Estimates, from a fitted model

# ML-estimated thermal conductivity [W/(m K)]; ML-estimated isotropic shear modulus [GPa]
Hg2SbAsSe5: 0.454, 13
RbTb9Hg4Se18: 0.93, 21
Cd0.84Zn0.16Te: 2.33, 15
Cs5Hf3Al3OF24: 1.17, 27
Ag3SnSb7: 7.7, 20
Nb0.89Ti0.11S2: 4.31, 35
Sr4TbB3O10: 1.50, 40
Na5In3Sb4: 1.24, 12